Properties predicted by machine learning for possibly hypothetical materials.

At the ML-DFT (r2SCAN) level, UMgSb2 (P4/nmm) shows a bulk modulus under hydrostatic loading of 58 GPa.
At the ML-DFT (r2SCAN) level, W6YSe8 (R-3, No. 148) shows a bulk modulus under hydrostatic loading of 88 GPa.
According to ML-DFT (r2SCAN), GeTiO4 (I-4m2, No. 119) has a bulk modulus under hydrostatic loading of 208 GPa.
According to ML-DFT (r2SCAN), Os3Si7 (Im-3m, No. 229) has a bulk modulus under hydrostatic loading of 197 GPa.
At the ML-DFT (r2SCAN) level, IrGd3 (Pnma, No. 62) shows a bulk modulus under hydrostatic loading of 58 GPa.
According to ML-r2SCAN+rVV10, SbAsSe3 (P21/c, No. 14) has a bulk modulus under hydrostatic loading of 17 GPa.
At the ML-DFT (r2SCAN) level, NaSr3GdAs3O12F (P-3, No. 147) shows a bulk modulus under hydrostatic loading of 72 GPa.
At the ML-DFT (r2SCAN) level, InCo2Ti3 (P4/mmm, No. 123) shows a bulk modulus under hydrostatic loading of 130 GPa.
According to ML-DFT (r2SCAN), RuSeGe (Cm, No. 8) has a bulk modulus under hydrostatic loading of 128 GPa.
At the ML-r2SCAN+U level, Zn5O10As2 (P-1, No. 2) shows a bulk modulus under hydrostatic loading of 97 GPa.
According to ML-DFT (r2SCAN), GaIn4Cr2AlS12 (I-4m2, No. 119) has a bulk modulus under hydrostatic loading of 70 GPa.
According to ML-DFT (r2SCAN), In5MgSe8 (F-43m, No. 216) has a bulk modulus under hydrostatic loading of 58 GPa.
According to ML-DFT (r2SCAN), Ir5Se8 (R-3, No. 148) has a bulk modulus under hydrostatic loading of 115 GPa.
At the ML-DFT (r2SCAN) level, Zn5La4Ca (P4/mmm, No. 123) shows a bulk modulus under hydrostatic loading of 45 GPa.
According to ML-DFT (r2SCAN), AlGa6Y (P4/mmm, No. 123) has a bulk modulus under hydrostatic loading of 69 GPa.
According to ML-DFT (r2SCAN), Zn3NiBa4 (Pmm2, No. 25) has a bulk modulus under hydrostatic loading of 19 GPa.